Note: every value here is a machine-learned estimate of the named method's result; none was calculated or measured. Some random noise has been added.

The ML-predicted HSE06 result for the neutral complex binding energy of a defect pair in germanium with one Si atom in place of a host Ge atom next to substitutional Ag is 0.33 eV.
ML-predicted HSE06 predicts the complex binding energy (sum of the two neutral formation energies minus that of the neutral pair) for an interstitial N atom next to one Br atom in place of a host Ge atom in germanium to be 2.0 eV.
The ML-predicted HSE06 value of the interstitial-to-cluster binding energy for Si (Fd-3m) containing Ru at an interstitial site attached to the dopant-decorated vacancy Al3V (remark: all defects neutral) is about 2.9 eV.
Based on ML-predicted HSE06, the overall binding energy for a complex of one vacancy and two Ge and two Bi on adjoining lattice sites in silicon (remark: all defects neutral) is estimated at about 4.8 eV.
The attachment energy (one extra neutral interstitial joining a neutral cluster, positive if bound) obtained with ML-predicted HSE06 for an extra Cl atom between lattice sites added to a vacant site bordered by three Zn in substitutional positions in Ge is 4.5 eV.
